HgRb2Se3Si4Te2 [#2]
functional: ML-DFT-HSE06
predicted bandgap: 2.36 eV